- TiRh2 (P-1): ML-DFT (r2SCAN) rigidity modulus 77 GPa
- Fm-3m SrF₂ (110) with a P4₂/nmc HfO₂ (100) overlayer, coincidence cell 3: ML-r²SCAN+rVV10 with HSE06 band edges valence band offset ΔE_v (positive if lower in SrF₂) 3.0 eV
- cubic Gd1 In1 Pd2 (No. 225): ML-DFT (r2SCAN) bulk modulus K 111 GPa
- monoclinic O3 Se1 V2 (No. 12): ML-r²SCAN+U (remark: without LO-TO splitting) highest Γ-point phonon frequency 658 cm⁻¹